# ML estimates for materials that may not exist (not simulated directly)

[ML-HSE06+SOC] Hg0.25Mg0.75S/AlAs0.3125P0.6875 on InP(001) (remark: this method failed a lab check): band offset CBM(second layer) − CBM(first layer) = 0.07 eV
[ML-r2SCAN+rVV10] amorphous Al45As30Si25 oxide (remark: a learned potential made the glass): mass density ρ_m = 3.15 g/cc
[ML-r2SCAN+rVV10] GaGeAs (Pmn21), (201) surface: surface energy γ = 0.95 J/m²
[ML-r2SCAN+rVV10] monolayer GeS/Cu(110) interface: energy per unit area to separate the interface into unrelaxed slabs = 1.72 J/m²
[ML-DFT-r2SCAN] CsCuF3 (P63/mmc): formation enthalpy = -2.37 eV/atom
[ML-DFT-HSE06] trilithium heptaphosphide (P212121), lead-on-phosphorus substitution (remark: further charges may be stable): charge-state transition level (-/0) referenced to the VBM = 0.64 eV
[ML-DFT-r2SCAN] amorphous Hf0.59Si0.3Y0.11O1.95 (remark: a learned potential made the glass): total dielectric constant (electronic + ionic) = 13.3
[ML-r2SCAN+rVV10] monolayer ZrSe2 on VTe2: energy per unit area to separate the interface into unrelaxed slabs = 0.28 J/m²
[ML-DFT-r2SCAN] HfMnCo4SiTe9 (P-1): predicted band gap E_g = 0.00 eV
[ML-DFT-r2SCAN] HfPd16Rh5Zn14Zr2 (P-62m): predicted band gap E_g = 0.00 eV
[ML-r2SCAN with HSE06's shift] amorphous S17Si83 (remark: a learned potential made the glass; this method failed a lab check): predicted Tauc bandgap E_g = 1.45 eV
[ML-r2SCAN+rVV10 with HSE06 band edges] Al(100)/MgMoO4(110) stack (remark: this method failed a lab check): electron injection barrier = 0.66 eV
[ML-HSE06 on a learned potential's paths] In4MgP4Te (Imm2), V(In) migration, ion charge: 2, path: the easiest: migration barrier = 1.28 eV
[ML-r2SCAN+rVV10] CsHoZnTe3 (Cmcm): G = 14.9 GPa
[an ML model of the study of a defect (r2SCAN+rVV10, against HSE06's band edges, with one trapped carrier's self-interaction removed)] Bi2O4Sr (C2/m), lead-on-bismuth substitution (remark: further charges may be stable): energy of formation of the defect with the Fermi energy at the gap centre, in the growth limit that favours it = 0.41 eV
[ML-r2SCAN and r2SCAN+rVV10] Br2Cl7SnTiU (P1): static dielectric constant ε_0 = 11.1
[ML-r2SCAN+rVV10 with HSE06 band edges] MgSiN2(100)/As2Se3(010) heterojunction: band offset VBM(film) − VBM(substrate) = -1.07 eV
[ML-DFT-r2SCAN] La5Ga3 (P63/mcm): plasma frequency = 1.90 eV
[ML-r2SCAN+rVV10 with HSE06 band edges] AlGaAs2(100) [zincblende (110)]/AlSb(110) heterojunction: band offset VBM(film) − VBM(substrate) = -0.26 eV
[ML-r2SCAN+rVV10 with HSE06 band edges] I4/mmm Ba2ZrO4(001) on F-43m AlAs(110): band offset VBM(film) − VBM(substrate) = -1.84 eV
[ML-DFT-r2SCAN] interface between Pd3Ta and amorphous SiO2 (remark: a learned potential made the glass): work per unit area to separate the interface without relaxation = 0.49 J/m²
[ML-DFT-r2SCAN] indium (I4/mmm), dilute Ti impurity: solution energy relative to the elemental solute = 0.28 eV
[ML-r2SCAN+rVV10] AsBeInSe (R3m), (10-11)-oriented surface, from the bulk band edges: IP = 5.08 eV
[ML-DFT-r2SCAN] Ba3NiO9Sb2 (P63/mmc): electronic dielectric constant = 4.04